Machine-learning estimates, not calculations

With ML-predicted r2SCAN+rVV10, we obtain for P-3m1 MgBe2N2 (0001)/Pm-3m Sr3BiN (110) a work of separation (WoS) of 0.49 J/m².

With ML-predicted r2SCAN+rVV10, we obtain for I4/mmm Gd2BiO2 (103)/I4/mmm La2BiO2 (103) a work of separation (WoS) of 1.65 J/m².

Calculations on Pnma SnS(100) on R-3m NaTmS2(0001) with ML-predicted r2SCAN+rVV10 yield a work of separation (WoS) of 0.34 J/m².

Calculations on P4/nmm PaAs2(001) on Cmce Ga(111) with ML-predicted r2SCAN+rVV10 yield a work of separation (WoS) of 1.24 J/m².

Calculations on P42/mnm CoGa3(111) on F-43m AlSb(111)A with ML-predicted r2SCAN+rVV10 (remark: this method failed a lab check: work of separation) yield a work of separation (WoS) of 1.5 J/m².

Calculations on Pnma GeSe (001)/F-43m AlP (110) with ML-predicted r2SCAN+rVV10 yield a work of separation (WoS) of 0.74 J/m².

With ML-predicted r2SCAN+rVV10, we obtain for P63/mmc Zn (0001)/Fd-3m ZrMo2 (110) a work of separation (WoS) of 3.35 J/m².

Calculations on Fm-3m Co2MnAl (100)/P-3m1 ZrTe2 (0001) with ML-predicted r2SCAN+rVV10 yield a work of separation (WoS) of 1.43 J/m².

With ML-predicted r2SCAN+rVV10, we obtain for Pmc21 InGaN2 (010) [wurtzite (10-10)]/P42/mnm MgF2 (101) a work of separation (WoS) of 0.66 J/m².

Calculations on F-43m BN (110)/P3221 SiO2 (10-10) with ML-predicted r2SCAN+rVV10 yield a work of separation (WoS) of 2.33 J/m².

Calculations on I4/mmm Gd2BiO2 (103)/Im-3m Li (110) with ML-predicted r2SCAN+rVV10 yield a work of separation (WoS) of 1.24 J/m².

Calculations on Cmc21 Ge2ON2 (110)/I41/a CaWO4 (001) with ML-predicted r2SCAN+rVV10 yield a work of separation (WoS) of 1.53 J/m².

With ML-predicted r2SCAN+rVV10, we obtain for Cmcm ScGe(111) on R-3c Ti2O3(01-12) a work of separation (WoS) of 1.49 J/m².

With ML-predicted r2SCAN+rVV10, we obtain for R-3m KHoS2 (10-11)/R-3m KLaO2 (10-14) a work of separation (WoS) of 0.51 J/m².

With ML-predicted r2SCAN+rVV10, we obtain for Pm-3m SrHg (100)/Fdd2 Sr3P4 (100) (remark: this method failed a lab check: work of separation) a work of separation (WoS) of 1.59 J/m².

With ML-predicted r2SCAN+rVV10, we obtain for Fm-3m BaF2 (110)/P42/mnm MgH2 (110) a work of separation (WoS) of 0.68 J/m².

Calculations on Pnma Sr2Ge (100)/P63/mmc BaAgSb (10-10) with ML-predicted r2SCAN+rVV10 yield a work of separation (WoS) of 0.94 J/m².

Calculations on R-3m Sb2Te3 (0001)/P-3m1 Ag2BaS2 (0001) with ML-predicted r2SCAN+rVV10 yield a work of separation (WoS) of 0.54 J/m².

With ML-predicted r2SCAN+rVV10, we obtain for Fm-3m RaF2 (111)/R-3 CaPtF6 (01-12) a work of separation (WoS) of 2.13 J/m².

With ML-predicted r2SCAN+rVV10, we obtain for P-62m Pt2Ge (10-11)/Pm-3m MgPd (100) a work of separation (WoS) of 3.08 J/m².

Calculations on I4/mcm Hf2Si (211)/Fm-3m BaSe (100) with ML-predicted r2SCAN+rVV10 (remark: this method failed a lab check: work of separation) yield a work of separation (WoS) of 1.04 J/m².

With ML-predicted r2SCAN+rVV10, we obtain for Fm-3m MgO (100)/P-62m NaO (10-10) a work of separation (WoS) of 1.02 J/m².

Calculations on I4/m Ti5Se4 (110)/Pm-3m RbAu (110) with ML-predicted r2SCAN+rVV10 (remark: this method failed a lab check: work of separation) yield a work of separation (WoS) of 0.86 J/m².

With ML-predicted r2SCAN+rVV10, we obtain for P42/mnm CrO2 (100)/Fd-3m ZrW2 (111) a work of separation (WoS) of 3.78 J/m².